Machine-learning estimates, not calculations

ML-estimated r2SCAN+rVV10 run on HfW₂(100) deposited on NdCd(100) finished: interface separation energy = 3.9 J/m2
ML-estimated r2SCAN+rVV10 run on P63/mcm Ta5N6(0001) on R-3m TlBiTe2(0001) (remark: this method failed a lab check: work of separation) finished: interface separation energy = 1.43 J/m2
ML-estimated r2SCAN+rVV10 run on rutile-structured GeO₂(100) with a Co(0001) overlayer (remark: this method failed a lab check: a work of adhesion's change between two substrates) finished: work of interfacial separation per unit area = 1.35 J/m2
ML-estimated r2SCAN+rVV10 run on LaTaO₄(100) deposited on NaI(110) finished: interface separation energy = 0.48 J/m2
ML-estimated r2SCAN+rVV10 run on I4/mmm Hf3Te2(001) on Fd-3m LiZn(111) finished: interface separation energy = 0.68 J/m2
ML-estimated r2SCAN+rVV10 run on I-4 ZnGa2Te4(001) on Pnma GeS(100) finished: interface separation energy = 0.41 J/m2
ML-estimated r2SCAN+rVV10 run on Co₂FeSi(111) deposited on Bi₂Se₃(0001) (remark: this method failed a lab check: work of separation) finished: interface separation energy = 1.52 J/m2
ML-estimated r2SCAN+rVV10 run on Pt₂Ge₃(100) deposited on ZnGeN₂(100) (remark: this method failed a lab check: work of separation) finished: interface separation energy = 2.12 J/m2